compound & symmetry & case & functional & remark & result \\
\hline
TiSi15Se16S16 & P1 & - & ML-r2SCAN, averaged at 300 K, over all directions & - & mean hole effective mass mh* 4.6 mₑ \\
Mg3ZrTa2Sb6Rh6 & #31 & - & ML-r²SCAN & - & hole effective mass mh* 0.95 mₑ \\
RuB2/Si (110) contact & - & - & ML-r²SCAN & - & interfacial energy per unit area (γ_int) 0.97 J/m^2 \\
TbCu3Ni3Ag & #156 & - & ML-r²SCAN & - & intraband plasma frequency 3.71 eV \\
CuC5S8 & #111 & - & ML-r2SCAN+rVV10 & - & rigidity modulus 12.8 GPa \\
AlCoO3 & #15 & (11-1) surface plane & ML-r²SCAN & - & surface energy per unit area 2.06 J/m^2 \\
Sr2GdY6AgO14 & #2 & - & ML-r2SCAN, quasi-harmonic to first order & - & r²SCAN orientation-averaged coefficient of linear thermal expansion at 300 K 8.5 10⁻⁶/K \\
Hg2BeTeSe2 & #24 & - & ML-r2SCAN+rVV10 & - & rigidity modulus 20.5 GPa \\
BaMgIn2 & R-3m & (01-18) surface & ML-r²SCAN & - & ΔE_ads(CO) at the r²SCAN level -0.72 eV \\
K3Sc2TiS6 & #12 & - & ML-r²SCAN & - & E_f -1.89 eV per atom \\
Ba5Li2As4 & #127 & - & ML-r2SCAN and r2SCAN+rVV10 & - & static relative permittivity 23.1 \\
KCsCO3 & P21/c & - & ML-r2SCAN and r2SCAN+rVV10 & - & static relative permittivity 6.6 \\
amorphous Ga5As69S26 (at.%) & - & - & an ML model of a learned potential & - & density (d) 4.03 g cm⁻³ \\
Y2CuSi3 & #69 & - & ML-r²SCAN & - & rigidity modulus 80 GPa \\
ML MoSSe (S side down) on a ZrC (100) electrode & - & - & ML-r2SCAN+rVV10 & - & work of adhesion W_adh for rigid separation 0.64 J/m^2 \\
CaGe on In2AsP(001) & - & - & ML-r2SCAN with HSE06 band edges & this method failed a lab check & electron barrier height -0.40 eV \\
Ir2Si on diamond(111) & - & - & ML-r²SCAN & - & interfacial energy per unit area (γ_int) 3.19 J/m^2 \\
Sr3V2O8 (strontium orthovanadate) & #12 & (001) surface plane, from the bulk band edges & ML-HSE06 & - & IP 5.40 eV \\
WRu deposited on amorphous HfO2 & - & - & ML-r²SCAN & a learned potential made the glass; this method failed a lab check & effective work function 4.10 eV \\
IrZn4C3 & #65 & - & ML-r²SCAN & - & rigidity modulus 55 GPa \\
LaPO4 (010) (monazite type)/Re (0001) interface & - & - & ML-r2SCAN+rVV10 with HSE06 band edges & - & electron barrier height 3.40 eV \\
Na(110) on Y2Si2O7(110) (thortveitite structure) & - & - & ML-r2SCAN+rVV10 with HSE06 band edges & - & electron barrier height 1.31 eV \\
RbCoFeF6 & Pm & Rb migration by the vacancy mechanism, charge: 1, path: the easiest & ML-HSE06 on a learned potential's paths & - & Em 0.72 eV \\
Bi2MnGaO6 & #1 & - & ML-r2SCAN+U and HSE06 & - & electronic part of the relative permittivity (εel) 5.63 \\